{"formula": "Ti2Ni2Cu2ZnAl", "sg": "P-4m2", "xc": "ML-DFT (r2SCAN)", "solar-weighted absorptance of an optically thick sample [%]": 46.6}
{"formula": "La3Sn2Pt7Au", "sg": "P63/mmc", "xc": "ML-DFT (r2SCAN)", "solar-weighted absorptance of an optically thick sample [%]": 42.8}
{"formula": "BaPtBi", "sg": "R-3", "xc": "ML-r²SCAN+rVV10", "solar-weighted absorptance of an optically thick sample [%]": 54.6}
{"formula": "Mg3Ni3Cu", "sg": "Cmcm", "xc": "ML-DFT (r2SCAN)", "solar-weighted absorptance of an optically thick sample [%]": 36.2}
{"formula": "Y2Ir2Si", "sg": "C2/c", "xc": "ML-DFT (r2SCAN)", "solar-weighted absorptance of an optically thick sample [%]": 47.0}
{"formula": "LaY2MgNi", "sg": "Pmmm", "xc": "ML-DFT (r2SCAN)", "solar-weighted absorptance of an optically thick sample [%]": 40.3}
{"formula": "Sc4TiRu", "sg": "P4/mmm", "xc": "ML-DFT (r2SCAN)", "solar-weighted absorptance of an optically thick sample [%]": 46.3}
{"formula": "Ni3GeTe", "sg": "Pmc21", "xc": "ML-DFT (r2SCAN)", "solar-weighted absorptance of an optically thick sample [%]": 40.7}
{"formula": "Sr5Ni8Ge12B6C6", "sg": "P-3m1", "xc": "ML-DFT (r2SCAN)", "solar-weighted absorptance of an optically thick sample [%]": 51.2}
{"formula": "Mo2V", "sg": "I41/amd", "xc": "ML-DFT (r2SCAN)", "solar-weighted absorptance of an optically thick sample [%]": 33.6}
{"formula": "Sr2SnAs", "sg": "P63/mmc", "xc": "ML-DFT (r2SCAN)", "solar-weighted absorptance of an optically thick sample [%]": 61.7}
{"formula": "Ca2Ag4P5", "sg": "Pmmm", "xc": "ML-DFT (r2SCAN)", "solar-weighted absorptance of an optically thick sample [%]": 60.7}
{"formula": "Sc6Te2Se", "sg": "C2/m", "xc": "ML-r²SCAN+rVV10", "solar-weighted absorptance of an optically thick sample [%]": 50.3}
{"formula": "Co2FeSb", "sg": "R-3m", "xc": "ML-DFT (r2SCAN)", "solar-weighted absorptance of an optically thick sample [%]": 45.7}
{"formula": "O2Pt3GaZn4", "sg": "P-6", "xc": "ML-DFT (r2SCAN)", "solar-weighted absorptance of an optically thick sample [%]": 45.1}
{"formula": "SrAu11Pt", "sg": "C2/m", "xc": "ML-DFT (r2SCAN)", "solar-weighted absorptance of an optically thick sample [%]": 34.3}
{"formula": "MnLaGa2", "sg": "P4/mmm", "xc": "ML-DFT (r2SCAN)", "solar-weighted absorptance of an optically thick sample [%]": 38.5}
{"formula": "Ti2Ni2Cu2InAl", "sg": "P-4m2", "xc": "ML-DFT (r2SCAN)", "solar-weighted absorptance of an optically thick sample [%]": 48.4}
{"formula": "SrMgPd2Ga4", "sg": "Amm2", "xc": "ML-DFT (r2SCAN)", "solar-weighted absorptance of an optically thick sample [%]": 34.0}
{"formula": "PdPtAuSn", "sg": "I-4m2", "xc": "ML-DFT (r2SCAN)", "solar-weighted absorptance of an optically thick sample [%]": 37.5}
{"formula": "Ti4AgC2Sb", "sg": "P-6m2", "xc": "ML-DFT (r2SCAN)", "solar-weighted absorptance of an optically thick sample [%]": 42.2}
{"formula": "BaSiMgSn", "sg": "F-43m", "xc": "ML-DFT (r2SCAN)", "solar-weighted absorptance of an optically thick sample [%]": 49.5}
{"formula": "Sr2Mg4Au3Pt", "sg": "P-4m2", "xc": "ML-DFT (r2SCAN)", "solar-weighted absorptance of an optically thick sample [%]": 26.1}
{"formula": "InZr3Ni2", "sg": "Pmc21", "xc": "ML-DFT (r2SCAN)", "solar-weighted absorptance of an optically thick sample [%]": 44.2}